Estimated by a model fitted to DFT

According to ML-HSE, the Cu_i-O_Al complex in alpha-alumina (remark: shallow levels aren't counted) has a transition level above valence band (-2/-3) of 6.5 eV.
At the surrogate HSE level, the Nb_In-Na_Ga complex in InGaZnO4 (IGZO) (P2/m) (an ordered alloy) (remark: shallow levels aren't counted) shows a transition level above valence band (+2/+1) of 0.19 eV.
At the ML-estimated HSE level, the Co_i-Y_Zr complex in monoclinic zirconia (P2_1/c) (remark: shallow levels aren't counted) shows a transition level above valence band (+1/0) of 2.88 eV.
According to estimated HSE, the O_i-Ba_Hf complex in monoclinic hafnium oxide (P2_1/c) (remark: shallow levels aren't counted) has a transition level above valence band (-2/-4) of 2.95 eV.